Estimated by a model fitted to DFT

According to ML-HSE06, the Ti_Si-Ti_Si pair in 3C-SiC has a neutral complex dissociation energy of 0.03 eV.

According to ML-HSE06, Ta on Hf's site next to interstitial Na in monoclinic HfO2 has a binding energy with the Fermi level at the conduction band's bottom of 0.27 eV.

At the ML-predicted HSE06 level, Hf on the Ga sublattice next to the Sc-on-Ga substitution in hexagonal GaN shows a binding energy of the pair in charge state +1 of 0.1 eV.

According to estimated HSE06, one Zn atom in place of a host Zr atom in the first coordination shell of Nb at a site normally held by Zr in monoclinic ZrO2 (remark: shallow levels aren't counted) has a transition level above valence band (0/-1) of 1.03 eV.

At the ML-r2SCAN level, C_i(-2) in SiO2 (α-quartz) shows a migration energy of 2.07 eV.